Estimated by a model fitted to DFT

crystalline InGaZnO4, with Ga and Zn ordered in rows, Nb on the Zn sublattice next to substitutional Sc on the Ga site; surrogate HSE06 (remark: shallow levels aren't counted); thermodynamic charge transition level (+2/+1) from the valence band 2.6 eV
monoclinic HfO2, nearest-neighbor pair of As at an O site and substitutional Al on the Hf sublattice; ML-predicted HSE06 (remark: shallow levels aren't counted); E(0/-2) − E_VBM 2.91 eV
zinc-blende GaAs, complex of Se replacing an As atom and Sn substituting for Ga; ML-HSE06 (remark: shallow levels aren't counted); +2/0 thermodynamic level (from VBM) 1.03 eV
C (Fd-3m), single Al atom replacing C and Au substituting for C side by side; ML-predicted HSE06; defect-pair binding energy for Al_C(0) + Au_C(+1) → Al_C–Au_C(+1) 4.02 eV